Crystal  Method  Remark  Result
interface of Si₀.₇₅Ge₀.₂₅ with ZnSe grown on Ge(110)  ML-HSE06 + spin-orbit coupling  this method failed a lab check  hole barrier from Si₀.₇₅Ge₀.₂₅ into ZnSe 1.06 eV
Zn0.0625Mg0.9375S/ZnSe on ZnTe(110)  ML-HSE06 + spin-orbit coupling  this method failed a lab check  hole barrier from Zn₀.₀₆₂₅Mg₀.₉₃₇₅S into ZnSe -1.30 eV
interface of GaSb with In₀.₁₈₇₅Al₀.₇₅Ga₀.₀₆₂₅As₀.₅Sb₀.₅ grown on In₀.₃₇₅Al₀.₆₂₅Sb(001)  ML-HSE06 + spin-orbit coupling  this method failed a lab check  hole barrier from GaSb into In₀.₁₈₇₅Al₀.₇₅Ga₀.₀₆₂₅As₀.₅Sb₀.₅ 0.46 eV
interface of In₀.₁₂₅Ga₀.₈₇₅As₀.₆₂₅Sb₀.₃₇₅ with InP grown on InP(001)  ML-HSE06 + spin-orbit coupling  this method failed a lab check  hole barrier from In₀.₁₂₅Ga₀.₈₇₅As₀.₆₂₅Sb₀.₃₇₅ into InP 0.79 eV
Hg0.5625Cd0.4375S0.25Se0.75/In0.9375Al0.0625As0.6875Sb0.3125 on GaSb(001)  ML-HSE06 + spin-orbit coupling  this method failed a lab check  hole barrier from Hg₀.₅₆₂₅Cd₀.₄₃₇₅S₀.₂₅Se₀.₇₅ into In₀.₉₃₇₅Al₀.₀₆₂₅As₀.₆₈₇₅Sb₀.₃₁₂₅ -0.73 eV
Al0.3125Ga0.6875As/InAs0.375P0.625 on GaP(001)  ML-HSE06 + spin-orbit coupling  this method failed a lab check  hole barrier from Al₀.₃₁₂₅Ga₀.₆₈₇₅As into InAs₀.₃₇₅P₀.₆₂₅ -0.16 eV
interface of InAs₀.₅Sb₀.₅ with In₀.₀₆₂₅Ga₀.₉₃₇₅Sb grown on Al₀.₅Ga₀.₅Sb(001)  ML-HSE06 + spin-orbit coupling  this method failed a lab check  hole barrier from InAs₀.₅Sb₀.₅ into In₀.₀₆₂₅Ga₀.₉₃₇₅Sb -0.13 eV
interface of Al₀.₃₇₅Ga₀.₆₂₅Sb with Al₀.₆₈₇₅Ga₀.₃₁₂₅As₀.₄₃₇₅Sb₀.₅₆₂₅ grown on GaSb(001)  ML-HSE06 + spin-orbit coupling  this method failed a lab check  hole barrier from Al₀.₃₇₅Ga₀.₆₂₅Sb into Al₀.₆₈₇₅Ga₀.₃₁₂₅As₀.₄₃₇₅Sb₀.₅₆₂₅ 0.27 eV